Surrogate-model predictions

1. Pd3Sn(111) [Pm-3m] on a Mo5Ge3(101) [I4/mcm] substrate: ML-estimated r2SCAN+rVV10 work of separation 3.06 J/m²
2. Mo(110) [Im-3m] on a Ge2As2Te5(0001) [P-3m1] substrate: ML-estimated r2SCAN+rVV10 (remark: this method failed a lab check: work of separation) work of separation 2.09 J/m²
3. I4/mmm Ba3In2O6(001) on Fd-3m ZnFe2O4(100): ML-estimated r2SCAN+rVV10 work of separation 1.57 J/m²
4. Li(110) [Im-3m] on a TiH2(112) [I4/mmm] substrate: ML-estimated r2SCAN+rVV10 work of separation 1.42 J/m²
5. Ga4GeO8(001) [C2/m] on an AlSb(110) [F-43m] substrate: ML-estimated r2SCAN+rVV10 work of separation 1.93 J/m²
6. BAs(110) [F-43m] on a SiO2(001) [P41212] substrate: ML-estimated r2SCAN+rVV10 work of separation 1.48 J/m²
7. Ca(001) on BaWO4(001) (scheelite structure): ML-estimated r2SCAN+rVV10 (remark: this method failed a lab check: a work of adhesion's change between two substrates) work of separation 0.83 J/m²
8. Pm-3m ScAl3(100) on P63/mmc CuScO2(11-20): ML-estimated r2SCAN+rVV10 (remark: this method failed a lab check: work of separation) work of separation 1.57 J/m²
9. P63/mmc Pt2B(0001) on F-43m ZnTe(110): ML-estimated r2SCAN+rVV10 (remark: this method failed a lab check: work of separation) work of separation 1.51 J/m²
10. Co2AlSi2(01-11) [P-3m1] on a NaCl(100) [Fm-3m] substrate: ML-estimated r2SCAN+rVV10 (remark: this method failed a lab check: work of separation) work of separation 0.32 J/m²
11. Ti2N(110) [P42/mnm] on a ZnO(10-10) [P63mc] substrate: ML-estimated r2SCAN+rVV10 (remark: this method failed a lab check: work of separation) work of separation 2.98 J/m²
12. BeO(10-10) [P63mc] on a KCl(110) [Fm-3m] substrate: ML-estimated r2SCAN+rVV10 work of separation 0.47 J/m²
13. Sr(001)/NiGe(210): ML-estimated r2SCAN+rVV10 (remark: this method has passed no lab check, and failed one on pairs that react) work of separation 2.05 J/m²
14. Cmc21 WP2(010) on Pm-3m LaMg(100): ML-estimated r2SCAN+rVV10 work of separation 3.19 J/m²
15. GaN(110) [F-43m] on a SrSe(100) [Fm-3m] substrate: ML-estimated r2SCAN+rVV10 work of separation 0.65 J/m²
16. Fm-3m Cu(100) on P-6m2 MoP(0001): ML-estimated r2SCAN+rVV10 work of separation 3.97 J/m²